Surrogate-model predictions

According to ML-r2SCAN+rVV10, a film of Zr3O(0001) on AgCoO2(0001) (remark: this method failed a lab check: work of separation) has a work of separation (WoS) of 2.94 J m⁻².
According to ML-r2SCAN+rVV10, a film of TaO2(101) on YbPd(110) has a work of separation (WoS) of 2.11 J m⁻².
According to ML-r2SCAN+rVV10, a film of TiN(100) on TaNi2(001) has a work of separation (WoS) of 3.95 J m⁻².
At the ML-r2SCAN+rVV10 level, a film of HfW2(111) on PdSb2(111) shows a work of separation (WoS) of 4.33 J m⁻².
According to ML-r2SCAN+rVV10, Pm-3m LuMg(110) on Fm-3m CaF2(111) (remark: this method failed a lab check: work of separation) has a work of separation (WoS) of 0.76 J m⁻².
According to ML-r2SCAN+rVV10, a film of CuBSe2(101) on orthorhombic perovskite BaTiO3(010) has a work of separation (WoS) of 0.93 J m⁻².
According to ML-r2SCAN+rVV10, a film of Hf3AlN(001) on SnO2(101) (remark: this method failed a lab check: work of separation) has a work of separation (WoS) of 4.61 J m⁻².
At the ML-r2SCAN+rVV10 level, a Sb(0001)/ThO2(110) (fluorite type) stack (remark: this method failed a lab check: a work of adhesion's change between two substrates) shows an interfacial cleavage energy of 0.49 J m⁻².
According to ML-r2SCAN+rVV10, Cu3Au(111) on Ta2Si(112) (CuAl2 structure) (remark: this method has passed no lab check, and failed one on pairs that react) has an interfacial cleavage energy of 3.24 J m⁻².
According to ML-r2SCAN+rVV10, a film of LaCuO3(11-20) on cubic ZnS(110) (remark: this method failed a lab check: work of separation) has a work of separation (WoS) of 1.12 J m⁻².
At the ML-r2SCAN+rVV10 level, a film of Co2FeAl(110) on TiO(201) shows a work of separation (WoS) of 3.07 J m⁻².
According to ML-r2SCAN+rVV10, a film of SrTl(111) on rhombohedral Ga2O3(0001) (remark: this method failed a lab check: work of separation) has a work of separation (WoS) of 1.85 J m⁻².
At the ML-r2SCAN+rVV10 level, a film of Mo3Ga(100) on TaSi2(10-10) shows a work of separation (WoS) of 5.08 J m⁻².
According to ML-r2SCAN+rVV10, a film of Ti2GaC(0001) on Hf5Al3N(10-10) has a work of separation (WoS) of 3.88 J m⁻².
At the ML-r2SCAN+rVV10 level, P-3m1 Ba5Ta4O15(0001) on R-3m Bi2Te3(0001) shows a work of separation (WoS) of 0.28 J m⁻².
According to ML-r2SCAN+rVV10, P4/mmm TiAl(001) on F-43m GaAs(100) (remark: this method failed a lab check: work of separation) has a work of separation (WoS) of 3.69 J m⁻².
At the ML-r2SCAN+rVV10 level, a film of Mo2GaC(0001) on rhombohedral Al2O3(0001) (remark: this method failed a lab check: work of separation) shows a work of separation (WoS) of 1.69 J m⁻².
According to ML-r2SCAN+rVV10, C2/m CoGe(100) on Pm-3m LaPd3(100) has a work of separation (WoS) of 3.31 J m⁻².
At the ML-r2SCAN+rVV10 level, a film of TaB(010) on YH2(111) shows a work of separation (WoS) of 3.2 J m⁻².
According to ML-r2SCAN+rVV10, a film of CoPt(100) on Co2B(211) has a work of separation (WoS) of 4.27 J m⁻².
According to ML-r2SCAN+rVV10, a film of ScAl3(111) on GaAs(110) (remark: this method failed a lab check: work of separation) has a work of separation (WoS) of 1.43 J m⁻².
At the ML-r2SCAN+rVV10 level, a film of Ta2C(10-10) on NbSe2(0001) shows a work of separation (WoS) of 2.54 J m⁻².
According to ML-r2SCAN+rVV10, a film of NdPt2(100) on TbHg(100) has a work of separation (WoS) of 3.75 J m⁻².
According to ML-r2SCAN+rVV10, a film of Ba3V2O8(01-12) on orthorhombic CaSnO3(100) has a work of separation (WoS) of 1.19 J m⁻².